Estimates, from a fitted model

For each compound: ML-estimated band gap energy [eV]; ML-estimated high-frequency dielectric constant; ML-estimated atomic volume Ω [Å³ per atom]; ML-estimated dielectric constant; ML-estimated highest zone-center phonon frequency [cm⁻¹]
SrZn<sub>2</sub>O<sub>2</sub> is 2.5, 4.96, 14.47, 14.7, 520
trigonal CdMn<sub>2</sub>N<sub>2</sub> (P-3m1, trigonal) is 1.3, 9.2, 12.13, 21.4, 570
AgErS<sub>0.4</sub>Te<sub>1.6</sub> is 1.3, 9.0, 27.1, 17.0, 240
ordered Sb<sub>0.8</sub>P<sub>0.2</sub>Al is 1.6, 9.7, 27.0, 11.8, 400
Ba<sub>2</sub>PrMn<sub>2</sub>NbSe<sub>8</sub> is 1.2, 7.4, 26.8, 18.1, 280
NaCr<sub>1.04</sub>V<sub>0.96</sub>PO<sub>12</sub>S<sub>2</sub> is 2.3, 3.00, 12.30, 6.8, 1300
monoclinic KEu<sub>0.25</sub>Nd<sub>0.75</sub>GeS<sub>4</sub> (P2<sub>1</sub>, monoclinic) is 2.2, 4.89, 25.7, 10.9, 430
Sr2TeSe is 3.6, 5.0, 33.4, 9.6, 150
Ga<sub>4</sub>Te<sub>3</sub>S<sub>4</sub> is 1.9, 7.1, 25.8, 10.6, 360
O<sub>6</sub>C<sub>5</sub>Cl<sub>5</sub>I<sub>2</sub> is 3.7, 3.02, 21.1, 3.83, 1900
Sr<sub>2</sub>ErTaO<sub>6</sub> is 4.6, 4.00, 13.99, 24.3, 810
Pnma CeNdO3 is 2.6, 4.13, 15.64, 23.3, 520
In<sub>3</sub>NdSe<sub>6</sub> is 1.0, 9.0, 25.9, 21.5, 220
Y<sub>3</sub>VMgO<sub>8</sub> is 3.0, 3.86, 12.88, 14.3, 790
Al<sub>0.03</sub>In<sub>0.97</sub>Sb is 0.26, 15.0, 34.0, 16.8, 240
H4IN is 4.5, 3.06, 14.35, 5.7, 2900
ZnCuS<sub>2</sub> is 1.5, 7.7, 18.53, 9.8, 330
cubic Li<sub>3</sub>GaP<sub>2</sub> (Ia-3, cubic) is 2.1, 7.4, 16.29, 12.5, 430
Ga<sub>0.9</sub>Sb<sub>1.1</sub>Se<sub>0.3</sub> is 0.63, 13.9, 27.9, 17.5, 240
P2_12_12_1 LiPTe2O9 is 4.0, 3.10, 12.49, 9.5, 1100
Cs2TbAgI0.33Br5.67 is 3.8, 3.37, 35.8, 9.0, 190
K<sub>0.5</sub>Na<sub>0.5</sub>IO<sub>3</sub> is 4.3, 3.07, 16.66, 7.1, 790
Cmc21 Zn2BiPO6 is 3.4, 3.71, 12.43, 16.8, 1100
Sb<sub>2</sub>Te<sub>2.37</sub>Se<sub>0.63</sub> is 0.33, 46.8, 30.9, 213, 170
Zn<sub>0.99</sub>Cd<sub>0.01</sub>Te is 2.3, 7.3, 28.2, 10.0, 180
hexagonal Cd<sub>0.87</sub>Zn<sub>0.13</sub>S (P6<sub>3</sub>mc, hexagonal) is 2.5, 5.1, 24.4, 8.7, 320
Cc Li2In2SiSe5.4S0.6 is 2.7, 5.5, 24.8, 9.2, 480
TaIrSe<sub>4</sub> is 0.65, 15.9, 20.9, 18.9, 270
SbTeRu0.4Co0.6 is 0.27, 24.0, 21.6, 31.5, 260
Li<sub>2</sub>NiSn<sub>3</sub>O<sub>8</sub> is 3.4, 3.69, 10.89, 11.6, 740
La<sub>2</sub>Tl<sub>2</sub>As<sub>2</sub>Se<sub>9</sub> is 1.4, 8.5, 28.0, 21.3, 270
YAgGeSe4 is 1.7, 7.5, 24.8, 13.3, 280